Estimates only: a machine-learned model predicted what each named method would give, and no value below is a calculation or measurement. Some random noise has been added.

For an extra vanadium atom between lattice sites at the boundary between Si(001) and a film of NbNi3 (remark: an idealized interface), we find the ML-r²SCAN interfacial segregation energy (energy at the preferred interface site, taking the semiconductor interior as zero) to be -2.01 eV.
If ML-HSE06 is used for a defect pair of a Bi atom occupying a Si lattice site and Nb at an interstitial site in zinc-blende Si0.5Ge0.5 (compositionally ordered alloy), the resulting association energy for neutral pair from neutral constituents (energy cost of separating the pair) is 0.2 eV.
Entry for a complex of an oxygen self-interstitial and a tin substitutional on aluminum in θ-aluminium oxide: ML-HSE06 E_b for neutral pair from neutral constituents (energy released on pairing) = about 3.3 eV.
For Au(001)/YF3(111) (β-YF3 structure) with chromium impurities at 1.2e15 cm⁻² between film and substrate (remark: not checked against measurements), the relaxed work of adhesion at the ML-r²SCAN level of theory is 0.7 J/m2.
Turning to an interface holding 5.1e14 atoms/cm² of manganese between Mg(0001) and LiF(110) (rock salt structure) (remark: not checked against measurements), the ML-r²SCAN relaxed interfacial work of separation amounts to about 1.0 J/m2.
Property: association energy (positive if bound) for neutral defects; system: As on F's site next to interstitial vanadium in CaF2 (Fm-3m); ML-HSE06 value: 5.6 eV.
In ML-HSE06, the Eb (neutral pair from neutral constituents, energy released on pairing) associated with interstitial B next to interstitial Ru in zinc-blende SiGe (F-43m, an ordered alloy) is about 1.5 eV.
Applied to Sr(001)/BaO-ended BaZrO3(001) (cubic perovskite structure) with fluorine at a coverage of 0.62 ML between film and substrate (remark: this method failed a lab check: a work of adhesion's change between two substrates), ML-r²SCAN+rVV10 gives the impurity-modified work of separation as 0.79 J/m2.
Method: ML-r²SCAN; property: separation energy per unit area (after relaxation, impurity kept on the side that minimizes the energy); structure: a layer of RuAl(110) on a substrate of Sr-ended SrHfO3(101) (orthorhombic perovskite structure) with a sheet density of 1.1e15 nitrogen atoms per cm² sandwiched between them (remark: not checked against measurements); value: 0.7 J/m2.
Result for an interface holding 0.12 ML of boron between NiAl(110) and SrO-ended SrTiO3(001) (cubic perovskite structure) (remark: this method failed a lab check: a work of adhesion's change between two substrates), ML-r²SCAN+rVV10 level, relaxed work of adhesion: 1.7 J/m2.
